A fitted model's guesses for known or invented materials:

rhombohedral ordered LiTa0.75Nb0.25O3 (No. 146), W(Ta), defect formation energy minimized over growth conditions by ML-r²SCAN with HSE06 band edges (remark: further charges may be stable) => defect formation energy at mid-gap -0.9 eV
trigonal ZrTeS (0001) surface (No. 164) by ML-r2SCAN => E_surf 0.0 J m-2
La2Ho4Al (P-6m2) by ML-r2SCAN (remark: 4f levels left out) => predicted VBM–CBM gap 0.0 eV
KTa0.5Sb0.5O3–PbZr0.25Sn0.75O3 heterointerface grown on KNbO3(001) by an ML model of a dielectric-dependent hybrid + spin-orbit coupling (remark: this method failed a lab check) => conduction band lineup (PbZr0.25Sn0.75O3 measured from KTa0.5Sb0.5O3) -0.6 eV
PrTeCl (Cmcm), (100) surface by ML-r²SCAN+rVV10 => E_surf 0.5 J m-2
orthorhombic Y2B4O9 (No. 38) by ML-r2SCAN => electron effective mass m* 1.7 mₑ
rhombohedral Li5MgIn2 (No. 166) by ML-PBEsol => room-temperature resistivity 11 uOhm cm
orthorhombic Lu2ZrO5 (No. 62) by ML-r2SCAN => hole eff. mass 2.1 mₑ
monoclinic Zr3Nb2Cu2O14 (No. 5) by ML-r2SCAN => elastic shear modulus 74 GPa
monoclinic ordered Cs0.75Rb0.25CdBr3 (No. 4) by ML-r²SCAN and r²SCAN+rVV10 => ε_inf 3.3
rhombohedral Cs3K2AgSb2 (No. 166) by ML-r²SCAN+rVV10 => hole eff. mass 1.6 mₑ
tetragonal Zr3Fe (110) surface (No. 121) by ML-r2SCAN => r²SCAN adsorption energy of NH3 -1.1 eV
cubic Mn4Pt2C (No. 227) by ML-r2SCAN => Drude plasma frequency 2.0 eV
orthorhombic TlNdAg2S3 (No. 62), Nd(Tl), defect formation energy minimized over growth conditions by ML-r²SCAN with HSE06 band edges (remark: further charges may be stable) => defect formation energy at mid-gap 1.8 eV
cubic Na2MoF6 (No. 225) by ML-HSE06 => predicted VBM–CBM gap 2.3 eV
rhombohedral Ba6Al3TlInB3O18 (No. 148) by ML-HSE06 => ε_inf 3.4
amorphous Nb58H42 (density 2.065 g/cm³) by ML-r²SCAN+rVV10 (remark: a learned potential made the glass) => E 142 GPa
tetragonal Ba2MgPd4Sn3 (No. 115) by ML-r²SCAN+rVV10 => Drude plasma frequency 4.0 eV
hexagonal AlB2 (0001)/cubic BaSnO3 (110) interface, lattice match 3 by ML-r²SCAN+rVV10 with HSE06 band edges (remark: this method failed a lab check) => Φ_Bn -0.6 eV
orthorhombic Cu2SrSiSe4 (No. 31), copper interstitial migration, ion charge: 1, path: the easiest by ML-HSE06 on a learned potential's paths => E_m 0.2 eV
monoclinic ZnSn2Se4 (No. 5) by ML-r²SCAN+rVV10 (remark: without LO-TO splitting) => maximum zone-center phonon frequency (no LO-TO splitting) 232 cm-1
trigonal SrF2 (0001) surface (No. 164) by ML-r²SCAN+D4 => VBM depth below vacuum 8.7 eV
orthorhombic NiGe (001)/rock-salt SrPo (100) interface by ML-r²SCAN+rVV10 with HSE06 band edges (remark: this method failed a lab check) => Φ_Bn 0.9 eV
Sb4Te2P (R-3m), (10-17) surface by ML-r²SCAN+D4 => E_surf 0.3 J m-2